ClBaPtCu₂ (#63), (0 1 0) surface plane by ML-r²SCAN → work function φ 3.20 eV
GePt₂ (#191), (20-21) surface plane by ML-r²SCAN+rVV10 → work function φ 5.14 eV
Nb₃AsPt₃ (#176), (10-10) surface plane by ML-r²SCAN+rVV10 → work function φ 4.73 eV
Ce₆Ga₈Ge₃Bi (#125), (2 1 -1) surface plane by ML-r²SCAN → work function φ 3.59 eV
La-Mg-Sc-Ir compound La₃Mg₁₀Sc₂Ir₅ (#63), (1 0 0) surface plane by ML-r²SCAN → work function φ 3.22 eV
Mg2Pd (Pnma), (100) surface by ML-r²SCAN → work function φ 3.42 eV
Y3Te2S (Immm), (150) surface by ML-r²SCAN → work function φ 2.87 eV
TiSiH (Cmcm), (010) surface by ML-r²SCAN → work function φ 4.04 eV